Estimated by a model fitted to DFT

Formula  Functional  Remark  Work of separation [J/m²]
Pm-3n Mo3Ga(111) on P63mc InN(0001)B  ML-predicted r²SCAN+rVV10  this method failed a lab check: work of separation  4.2
hexagonal NdGa<sub>2</sub>(0001) on an orthorhombic Cu<sub>3</sub>Sn(100) substrate  ML-predicted r²SCAN+rVV10  -  2.4
P4/mmm CoPt(100) on Pna21 CdP2(110)  ML-predicted r²SCAN+rVV10  this method failed a lab check: work of separation  2.3
hexagonal NiSb(10-10) on a trigonal Co<sub>2</sub>AlSi<sub>2</sub>(0001) substrate  ML-predicted r²SCAN+rVV10  -  1.5
tetragonal SnO(001) on a tetragonal HfO<sub>2</sub>(001) substrate  ML-predicted r²SCAN+rVV10  -  0.3
Co(0001) bonded to SiC(10−10) (4H type)  ML-predicted r²SCAN+rVV10  this method failed its lab check  3.3
cubic LaMg(110) on a hexagonal AuSn(10-11) substrate  ML-predicted r²SCAN+rVV10  -  2.3
tetragonal GeO<sub>2</sub>(100) on an orthorhombic LaOS(201) substrate  ML-predicted r²SCAN+rVV10  -  0.9
cubic BaSnO<sub>3</sub>(100) on a cubic Ge(110) substrate  ML-predicted r²SCAN+rVV10  -  1.3
tetragonal Hf<sub>3</sub>Te<sub>2</sub>(001) on an orthorhombic Pd<sub>3</sub>B(001) substrate  ML-predicted r²SCAN+rVV10  -  1
Pm-3m MgAu(110) on Pnma PdGe(101)  ML-predicted r²SCAN+rVV10  -  2.1
CsCl-type LiTl(110) on an ε-Cu<sub>15</sub>Si<sub>4</sub>(110) substrate  ML-predicted r²SCAN+rVV10  -  2.1
orthorhombic Nb<sub>2</sub>C(201) on a cubic DyH<sub>2</sub>(111) substrate  ML-predicted r²SCAN+rVV10  -  2.5
B2 HoRh(111) on a SiO<sub>2</sub>(101) [P4<sub>1</sub>2<sub>1</sub>2] substrate  ML-predicted r²SCAN+rVV10  this method failed a lab check: work of separation  3.2
hcp Er(10-10) on a hexagonal Tb(10-11) substrate  ML-predicted r²SCAN+rVV10  -  2
P63/mmc AlTi4N3(0001) on Fm-3m Rb2Te(111)  ML-predicted r²SCAN+rVV10  this method failed a lab check: work of separation  0.9